1. CaS (100)/BaF2 (110): ML-r2SCAN+rVV10 with HSE06 band edges ΔEv (film relative to the substrate) 4.9 eV
2. orthorhombic MoRuZn in #62, neutral V_Ru, Ru-rich regime: ML-r²SCAN E_f 1.8 eV
3. tetragonal Hf2TiAuC in #123: ML-r²SCAN B0 176 GPa
4. crystalline AlW on an a-Al2O3 substrate: ML-r²SCAN (remark: a learned potential made the glass; this method failed a lab check) effective work function of the metal on the dielectric 3.9 eV
5. triclinic Sc6Ag2SnTe3 in #2: ML-r2SCAN+rVV10 heat of formation -0.8 eV atom⁻¹
6. rhombohedral Sc4V2O11 in #160: ML-r2SCAN+U predicted band gap 3.0 eV
7. (0001) hexagonal La3ReC5 surface in #193: ML-r2SCAN+rVV10 work function 2.4 eV
8. CaSnO3/Sr0.5Pb0.5ZrO3 on La0.5Bi0.5ScO3(001): an ML model of a dielectric-dependent hybrid with spin–orbit coupling (remark: this method failed a lab check) ΔEv (first layer relative to the second layer) -1.6 eV
9. tetragonal RaBeCdAs2 in #139: ML-r2SCAN+rVV10 B0 52 GPa
10. SiTiMgOx glass (Si:Ti:Mg = 84:8:8): ML-r²SCAN (remark: a learned potential made the glass) formation energy E_f -2.9 eV atom⁻¹
11. hexagonal Cs2KAs in #194: ML-r2SCAN+rVV10 conduction-band effective mass 0.21 m₀
12. monoclinic Co4TeWO8 in #15: ML-r²SCAN static k value 15
13. rhombohedral Hf6Sn2C5 in #166: ML-r²SCAN intrinsic resistivity at 300 K 20 uOhm cm
14. monoclinic Ca4InCu2Ge in #11: ML-r²SCAN heat of formation -0.4 eV atom⁻¹
15. triclinic Na2NbS3 in #2: ML-r²SCAN conduction-band effective mass 1.7 m₀
16. (001) monoclinic ordered Zr0.5Ti0.5O2 surface in #3: ML-r²SCAN ionization potential (IP) 7.8 eV